Estimates for ideal, clean interfaces

Q: What does estimated r2SCAN+rVV10 give for cubic PrHg (111)/hexagonal NbN (101̄0)?
A: The interface separation energy is 2.2 J/m2.

Task: estimate the estimated r2SCAN+rVV10 result for tetragonal Ta₂B (101)/orthorhombic Sr₂Ge (010) (remark: this method failed a lab check: work of separation).
Answer: interface separation energy 2.2 J/m2

Task: estimate the estimated r2SCAN+rVV10 result for Pm-3m YPd3(111) on P-3m1 Ni2In3(0001).
Answer: interface separation energy 2.4 J/m2

Q: What does estimated r2SCAN+rVV10 give for tetragonal Hf₂Ge (101)/trigonal Ta₂C (0001)?
A: The interface separation energy is 4.1 J/m2.

Q: What does estimated r2SCAN+rVV10 give for orthorhombic Sb₂S₃ (100)/tetragonal ZnF₂ (100)?
A: The interface separation energy is 0.3 J/m2.

Q: What does estimated r2SCAN+rVV10 give for Pm-3m MgPd(110) on Pmmn Cu3Ge(001)?
A: The interface separation energy is 2.2 J/m2.

Q: What does estimated r2SCAN+rVV10 give for Ca (001) on top of Mg-terminated MgB₂ (0001) (remark: this method has passed no lab check, and failed one on pairs that react)?
A: The work of interfacial separation per unit area is 1.2 J/m2.

Task: estimate the estimated r2SCAN+rVV10 result for P6/mmm ThNi2(0001) on Pnma YFeO3(110) (remark: this method failed a lab check: work of separation).
Answer: interface separation energy 2.8 J/m2